Calculated results with some random noise added

approximate HSE06 run on 4H-SiC, complex of a Cl_C substitution and Ga substituting for Si finished: binding energy (attraction positive) for Cl_C(0) + Ga_Si(-1) → Cl_C–Ga_Si(-1) = 0.69 eV
approximate HSE06 run on wurtzite GaN, As replacing a N atom next to substitutional Be on the Ga sublattice (remark: As_N–Be_Ga can rearrange into a lower defect) finished: pair binding energy (As_N(+1) + Be_Ga(0) → As_N–Be_Ga(+1)) = 1.9 eV
approximate HSE06 run on β-Ga2O3, substitutional Fe on the Ga site with Be at a site normally held by Ga as its nearest neighbour finished: fixed-charge binding energy (q = +1) = 0 eV
approximate HSE06 run on HfZrO4 in Pc, substitutional Si on the Hf site and one Mg atom in place of a host Hf atom side by side, an ordered alloy (remark: the host may rearrange around Mg_Hf–Si_Hf(+1); a lower state of Mg_Hf–Si_Hf(+1) may be missing; the host may rearrange around Mg_Hf(0)) finished: binding energy (positive if they attract) (Mg_Hf(0) + Si_Hf(+1) → Mg_Hf–Si_Hf(+1)) = 1.12 eV